Machine-learning estimates, not calculations

hexagonal Tc (10-10)/trigonal CaCd2As2 (10-11) interface; ML-r2SCAN+rVV10 (remark: this method failed a lab check: work of separation); work of separation (WoS) 1.93 J m-2
CuPd(110) on TaN(11−20) (ε-TaN structure); ML-r2SCAN+rVV10 (remark: this method has passed no lab check, and failed one on pairs that react); interfacial cleavage energy 2.2 J m-2
fcc Co (110)/C15 LuIr2 (110) interface; ML-r2SCAN+rVV10; work of separation (WoS) 3.96 J m-2
trigonal HfTe2 (0001)/orthorhombic NiGe (011) interface; ML-r2SCAN+rVV10; work of separation (WoS) 0.54 J m-2
P-4m2 InGaAs2(001) [zincblende (100)] on Fd-3m MgRh2O4(100); ML-r2SCAN+rVV10; work of separation (WoS) 2.75 J m-2
orthorhombic YGe (111)/fluorite CaF2 (111) interface; ML-r2SCAN+rVV10 (remark: this method failed a lab check: work of separation); work of separation (WoS) 0.72 J m-2
R-3 Mo3Te4(10-11) on Fm-3m Al(100); ML-r2SCAN+rVV10; work of separation (WoS) 0.88 J m-2
Pm-3n V3Ge(100) on Pnma NiSi(001); ML-r2SCAN+rVV10; work of separation (WoS) 3.49 J m-2
AuCu3-type TmIn3 (110)/fcc Co (100) interface; ML-r2SCAN+rVV10; work of separation (WoS) 2.6 J m-2
hcp Tl (10-11)/tetragonal RbAlF4 (100) interface; ML-r2SCAN+rVV10 (remark: this method failed a lab check: work of separation); work of separation (WoS) 0.3 J m-2
P63/mmc WSe2(0001) on R-3m BaGeF6(01-12); ML-r2SCAN+rVV10; work of separation (WoS) 0.2 J m-2
tetragonal CaMoO4 (101)/tetragonal ZnCN2 (110) interface; ML-r2SCAN+rVV10; work of separation (WoS) 0.94 J m-2
bcc Nb (110)/Heusler Co2MnSn (110) interface; ML-r2SCAN+rVV10; work of separation (WoS) 4.18 J m-2
C15 YPt2 (111)/CsCl-type YbIn (110) interface; ML-r2SCAN+rVV10; work of separation (WoS) 2.91 J m-2
rhombohedral Ni3Se2 (10-11)/bcc Cs (110) interface; ML-r2SCAN+rVV10; work of separation (WoS) 0.9 J m-2
fcc Ni (111)/rhombohedral AlF3 (0001) interface; ML-r2SCAN+rVV10 (remark: this method failed a lab check: work of separation); work of separation (WoS) 0.43 J m-2
α-CdP2 (010)/monoclinic TaON (100) interface; ML-r2SCAN+rVV10; work of separation (WoS) 0.66 J m-2
cubic TiPtGe (100)/pyrite-type PtAs2 (100) interface; ML-r2SCAN+rVV10; work of separation (WoS) 2.49 J m-2
cubic VH2 (110)/orthorhombic ScSi (010) interface; ML-r2SCAN+rVV10; work of separation (WoS) 3.1 J m-2
orthorhombic PdSe2 (001)/triclinic Nb2Se9 (010) interface; ML-r2SCAN+rVV10; work of separation (WoS) 0.35 J m-2
In (101)/YPO4 (100) (zircon type); ML-r2SCAN+rVV10 (remark: this method failed a lab check: a work of adhesion's change between two substrates); interfacial cleavage energy 0.47 J m-2
SiO2 (001) [I-42d]/tetragonal ZnGa2Se4 (100) interface; ML-r2SCAN+rVV10; work of separation (WoS) 1.02 J m-2
Immm CsS(010) on C2/m ZnV2O6(10-1); ML-r2SCAN+rVV10; work of separation (WoS) 0.53 J m-2
CuZn(110) on IrSi(011) (MnP structure); ML-r2SCAN+rVV10 (remark: this method has passed no lab check, and failed one on pairs that react); interfacial cleavage energy 2.64 J m-2